Estimates for ideal, clean interfaces

Formula; Functional; Remark; Result
cubic Cu3Au(110) on trigonal MgBr2(0001); ML-estimated r2SCAN+rVV10; this method failed a lab check: work of separation; work of separation per unit area 0.34 J m⁻²
CuPd(110) on Al-terminated LiAlO2(101) (γ-LiAlO2 type); ML-estimated r2SCAN+rVV10; this method failed a lab check: a work of adhesion's change between two substrates; interface separation energy 1.41 J m⁻²
Im-3m Ta(110) on Fm-3m CoSi2(111); ML-estimated r2SCAN+rVV10; -; work of separation per unit area 4.38 J m⁻²
L12 VRh3(100) on cubic CoCr2O4(100); ML-estimated r2SCAN+rVV10; this method failed a lab check: work of separation; work of separation per unit area 3.49 J m⁻²
orthorhombic MoP2(111) on ε-GaSe(0001); ML-estimated r2SCAN+rVV10; this method failed a lab check: work of separation; work of separation per unit area 0.32 J m⁻²
cubic VN(100) on trigonal MgBe2N2(10-11); ML-estimated r2SCAN+rVV10; this method failed a lab check: work of separation; work of separation per unit area 1.63 J m⁻²
MAX-phase V2GaC(0001) on hexagonal MoN(11-20); ML-estimated r2SCAN+rVV10; -; work of separation per unit area 5.15 J m⁻²
orthorhombic CoGe2(201) on monoclinic YTaO4(001); ML-estimated r2SCAN+rVV10; this method failed a lab check: work of separation; work of separation per unit area 0.61 J m⁻²
hexagonal Nd(0001) on tetragonal AgAlS2(110); ML-estimated r2SCAN+rVV10; this method failed a lab check: work of separation; work of separation per unit area 1.83 J m⁻²
stannite Ag2ZnSnS4(001) on cubic ZnS(100); ML-estimated r2SCAN+rVV10; -; work of separation per unit area 1.18 J m⁻²
Co(0001) on N-ended Ta2N(11−21) (ε-Fe2N structure); ML-estimated r2SCAN+rVV10; this method has passed no lab check, and failed one on pairs that react; interface separation energy 3.13 J m⁻²
tetragonal Ni3P(110) on cubic CoAl(111); ML-estimated r2SCAN+rVV10; -; work of separation per unit area 3.75 J m⁻²
hexagonal Zr3Al3C5(0001) on tetragonal BaCu2O2(100); ML-estimated r2SCAN+rVV10; this method failed a lab check: work of separation; work of separation per unit area 2.41 J m⁻²
Fm-3m Al(111) on P4/nmm AgLaOS(001); ML-estimated r2SCAN+rVV10; this method failed a lab check: work of separation; work of separation per unit area 1.63 J m⁻²
Im-3m Mo(111) on Pnma GeSe(001); ML-estimated r2SCAN+rVV10; this method failed a lab check: work of separation; work of separation per unit area 2.88 J m⁻²
Pt3Sn(111) on Li2O(111) (antifluorite type); ML-estimated r2SCAN+rVV10; this method failed a lab check: a work of adhesion's change between two substrates; interface separation energy 0.72 J m⁻²